{"formula": "triclinic Bi12Hf5S28", "sg": "P1, #1", "xc": "ML-r2SCAN shifted to the HSE06 gap", "refractive index at 589 nm": 3.85}
{"formula": "hexagonal NaCdAs", "sg": "P63/mmc, #194", "xc": "ML-r2SCAN shifted to the HSE06 gap", "refractive index at 589 nm": 3.36}
{"formula": "monoclinic C3H5I2O4PZn", "sg": "P21/c, #14", "xc": "ML-r2SCAN+rVV10 shifted to the HSE06 gap", "refractive index at 589 nm": 1.81}
{"formula": "triclinic MgNbPb2O6", "sg": "P1, #1", "xc": "ML-r2SCAN+U shifted to the HSE06 gap", "refractive index at 589 nm": 2.55}
{"formula": "triclinic Cs2USn4O12", "sg": "P-1, #2", "xc": "ML-r2SCAN shifted to the HSE06 gap", "refractive index at 589 nm": 1.85}
{"formula": "hexagonal Ba3Sr3Sb2Ge4", "sg": "P-62m, #189", "xc": "ML-r2SCAN+rVV10 shifted to the HSE06 gap", "refractive index at 589 nm": 3.70}
{"formula": "orthorhombic LaAl2PBr6", "sg": "Ccce, #68", "xc": "ML-r2SCAN+rVV10 shifted to the HSE06 gap", "refractive index at 589 nm": 1.99}
{"formula": "tetragonal As2H4ONF", "sg": "I-42d, #122", "xc": "ML-r2SCAN+rVV10 shifted to the HSE06 gap", "refractive index at 589 nm": 1.81}
{"formula": "rhombohedral Tl5BrCl4", "sg": "R-3m, #166", "xc": "ML-r2SCAN shifted to the HSE06 gap", "refractive index at 589 nm": 2.24}
{"formula": "Ba2SrGeTe4", "sg": "P2/m", "xc": "ML-r2SCAN+rVV10 shifted to the HSE06 gap", "refractive index at 589 nm": 3.17}
{"formula": "monoclinic phosphorus pentachloride", "sg": "C2/m, #12", "xc": "ML-r2SCAN+rVV10 shifted to the HSE06 gap", "refractive index at 589 nm": 1.95}
{"formula": "Cr4B4S3O9", "sg": "P-1", "xc": "ML-r2SCAN+rVV10 shifted to the HSE06 gap", "refractive index at 589 nm": 2.30}